Machine-learning estimates, not calculations

| Crystal | Functional | Remark | Work of separation W_sep [J m⁻²] |
|---|---|---|---|
| antiperovskite Ti3InN(110) on a tetragonal InGaP2(001) [zincblende (100)] substrate | surrogate r2SCAN+rVV10 | this method failed a lab check: work of separation | 4.02 |
| bcc W(111) on a fcc Al(110) substrate | surrogate r2SCAN+rVV10 | - | 4.67 |
| cubic TiIr3(111) on an orthorhombic FeP2(001) substrate | surrogate r2SCAN+rVV10 | this method failed a lab check: work of separation | 4.4 |
| tetragonal Ta4N5(100) on a hexagonal CaAgAs(10-10) substrate | surrogate r2SCAN+rVV10 | this method failed a lab check: work of separation | 2.29 |
| cubic ZrO2(110) on a zinc-blende AlSb(110) substrate | surrogate r2SCAN+rVV10 | - | 1.31 |
| D03 Fe3Si(111) on a cubic Ca3SnO(110) substrate | surrogate r2SCAN+rVV10 | this method failed a lab check: work of separation | 1.66 |
| P63/mmc Pt2B(10-10) on P-421c Pd4S(100) | surrogate r2SCAN+rVV10 | - | 3.56 |
| P-3m1 Co2AlSi2(11-20) on P4/mmm NbIr(101) | surrogate r2SCAN+rVV10 | - | 4.08 |
| zircon-type GdVO4(100) on a rhombohedral NiBr2(0001) substrate | surrogate r2SCAN+rVV10 | - | 0.35 |
| cubic Cu3Au(100) on a bcc Cs(110) substrate | surrogate r2SCAN+rVV10 | - | 1.01 |
| tetragonal Sn(101) on a tetragonal Nb4O5(201) substrate | surrogate r2SCAN+rVV10 | - | 1.36 |
| Heusler Co2FeSi(111) on an ε-GaSe(0001) substrate | surrogate r2SCAN+rVV10 | this method failed a lab check: work of separation | 1.11 |
| V(110)/Mo-terminated rhombohedral MoB2-type MoB2(0001) interface | surrogate r2SCAN+rVV10 | this method has passed no lab check, and failed one on pairs that react | 5.1 |
| P42/nmc HfO2(101) on P-3m1 PtS2(0001) | surrogate r2SCAN+rVV10 | - | 0.64 |
| hexagonal Zr(0001) on a hexagonal Ti3Se4(10-10) substrate | surrogate r2SCAN+rVV10 | - | 2.3 |
| rhombohedral KYS2(0001) on a tetragonal Sr4P2O(110) substrate | surrogate r2SCAN+rVV10 | - | 0.82 |
| Pt3Sn(111)/rock salt-type BaO(001) interface | surrogate r2SCAN+rVV10 | this method failed a lab check: a work of adhesion's change between two substrates | 1.02 |
| cubic Cs2GeF6(110) on a hexagonal GaS(0001) substrate | surrogate r2SCAN+rVV10 | - | 0.17 |
| hexagonal PdTe(10-10) on a tetragonal Cu2ZnGeSe4(001) substrate | surrogate r2SCAN+rVV10 | this method failed a lab check: work of separation | 0.5 |
| Pm-3m Cu3Au(110) on P63/mmc CuS(0001) | surrogate r2SCAN+rVV10 | - | 1.86 |
| P63mc ZnS(0001)A [4H polytype] on P-3m1 MgBe2N2(0001) | surrogate r2SCAN+rVV10 | - | 0.33 |
| I4/mmm NbGa3(101) on F-43m InSb(110) | surrogate r2SCAN+rVV10 | this method failed a lab check: work of separation | 1.42 |
| Ce(111)/rock salt-type ZrN(110) interface | surrogate r2SCAN+rVV10 | this method has passed no lab check, and failed one on pairs that react | 3.3 |
| tetragonal VNi3(101) on a NaTl-type LiGa(110) substrate | surrogate r2SCAN+rVV10 | - | 3.31 |
| orthorhombic SrNbO3(100) on a cubic NaBr(110) substrate | surrogate r2SCAN+rVV10 | this method failed a lab check: work of separation | 1.06 |
| C15 YNi2(100) on a hexagonal Nb3Te4(10-10) substrate | surrogate r2SCAN+rVV10 | - | 1.97 |
| cubic ScPt(111) on an orthorhombic HfTe5(010) substrate | surrogate r2SCAN+rVV10 | - | 1.54 |
| P-3m1 HfS2(0001) on P63/mmc K3Bi(10-10) | surrogate r2SCAN+rVV10 | - | 0.51 |
| hexagonal TaB2(10-11) on a cubic Nb3Pt(110) substrate | surrogate r2SCAN+rVV10 | - | 4.31 |
| orthorhombic SrBi2Ta2O9(100) on a tetragonal BaMoO4(001) substrate | surrogate r2SCAN+rVV10 | - | 0.99 |
| tetragonal YSi2(001) on a rhombohedral LaCuO3(11-20) substrate | surrogate r2SCAN+rVV10 | - | 3.75 |
| rhombohedral CaCO3(10-11) on an α-SnWO4(010) substrate | surrogate r2SCAN+rVV10 | - | 0.59 |